Estimated by a model fitted to DFT

Q: What does ML-estimated r²SCAN+rVV10 give for a cubic CoSi(111)/4H SiC(0001)B junction (remark: this method failed a lab check: work of separation)?
A: The work of separation (WoS) is 3.97 J/m2.

Q: What does ML-estimated r²SCAN+rVV10 give for a defect chalcopyrite ZnAl₂Se₄(001)/trigonal BaSb₂O₆(101̄2) junction?
A: The work of separation (WoS) is 1.61 J/m2.

Task: estimate the ML-estimated r²SCAN+rVV10 result for P4132 Nb3Al2C(110) on R-3m SrZrN2(10-14) (remark: this method failed a lab check: work of separation).
Answer: work of separation (WoS) 1.79 J/m2

Q: What does ML-estimated r²SCAN+rVV10 give for a cubic TaIr₃(110)/B20 PdGa(110) junction?
A: The work of separation (WoS) is 4.52 J/m2.

Task: estimate the ML-estimated r²SCAN+rVV10 result for I4/mcm Ta5Si3(101) on Pnnm Pd2B(101).
Answer: work of separation (WoS) 4.19 J/m2

Task: estimate the ML-estimated r²SCAN+rVV10 result for C2/m MnPS3(001) on Fm-3m Cs2GeF6(111).
Answer: work of separation (WoS) 0.22 J/m2

Q: What does ML-estimated r²SCAN+rVV10 give for a hexagonal Ru₇B₃(101̄0)/TaN(101̄1) (P6̄m2) junction?
A: The work of separation (WoS) is 5.01 J/m2.

Task: estimate the ML-estimated r²SCAN+rVV10 result for an antifluorite Li₂O(111)/SiC(111)B (F4̄3m) junction.
Answer: work of separation (WoS) 2.2 J/m2

Q: What does ML-estimated r²SCAN+rVV10 give for I4/mcm Ta5Si3(110) on Fd-3m TiW(110) [bcc (110)]?
A: The work of separation (WoS) is 4.89 J/m2.

Q: What does ML-estimated r²SCAN+rVV10 give for Pnma Cr3C2(001) on R-3m Ba3As2O8(01-12) (remark: this method failed a lab check: work of separation)?
A: The work of separation (WoS) is 0.96 J/m2.

Task: estimate the ML-estimated r²SCAN+rVV10 result for Ce(111)/MoB₂(101̄4) (remark: this method has passed no lab check, and failed one on pairs that react).
Answer: interfacial cleavage energy 3.51 J/m2

Task: estimate the ML-estimated r²SCAN+rVV10 result for an orthorhombic TiGe₂(010)/β-Mo₂N(001) junction.
Answer: work of separation (WoS) 3.06 J/m2

Task: estimate the ML-estimated r²SCAN+rVV10 result for a cubic V₃Sb(110)/delafossite PtCoO₂(0001) junction.
Answer: work of separation (WoS) 7.22 J/m2

Q: What does ML-estimated r²SCAN+rVV10 give for Cmc21 Si2N2O(010) on Pnma MgB4(100)?
A: The work of separation (WoS) is 1.59 J/m2.

Task: estimate the ML-estimated r²SCAN+rVV10 result for a cubic TiN(100)/AlB2-type YSi₂(101̄1) junction.
Answer: work of separation (WoS) 1.05 J/m2

Task: estimate the ML-estimated r²SCAN+rVV10 result for Ca(111)/Li₃PO₄(110) (remark: this method failed a lab check: a work of adhesion's change between two substrates).
Answer: interfacial cleavage energy 0.48 J/m2

Task: estimate the ML-estimated r²SCAN+rVV10 result for a cubic Fe(110)/C15 NdPt₂(110) junction.
Answer: work of separation (WoS) 3.33 J/m2

Q: What does ML-estimated r²SCAN+rVV10 give for a tetragonal AlInAs₂(100) [zincblende (110)]/tetragonal MgH₂(101) junction?
A: The work of separation (WoS) is 0.96 J/m2.

Q: What does ML-estimated r²SCAN+rVV10 give for a trigonal Co₂AlSi₂(0001)/orthorhombic NbB(010) junction?
A: The work of separation (WoS) is 4.61 J/m2.

Q: What does ML-estimated r²SCAN+rVV10 give for P63/mmc Lu(0001) on F-43m InSb(111)A (remark: this method failed a lab check: work of separation)?
A: The work of separation (WoS) is 2.17 J/m2.

Task: estimate the ML-estimated r²SCAN+rVV10 result for R-3m PdCoO2(01-12) on I4/mcm Hf2Ge(211).
Answer: work of separation (WoS) 3.37 J/m2

Q: What does ML-estimated r²SCAN+rVV10 give for P-42m AgIn5Se8(001) on C2/m Al2O3(100)?
A: The work of separation (WoS) is 0.32 J/m2.

Q: What does ML-estimated r²SCAN+rVV10 give for I4/mcm CoSn2(110) on Fm-3m Pb(111)?
A: The work of separation (WoS) is 1.42 J/m2.

Q: What does ML-estimated r²SCAN+rVV10 give for a rhombohedral Sr₂NBr(101̄4)/chalcopyrite AgGaTe₂(110) junction?
A: The work of separation (WoS) is 0.68 J/m2.